ML-r²SCAN+rVV10 gives Tb7FeI12 (P-1, no. 2) (remark: 4f levels left out) an estimated band gap of 0.26 eV.

ML-DFT (PBEsol) predicts that CsCaOs4Sb4 (P2, no. 3) has a bulk modulus of 48.7 GPa.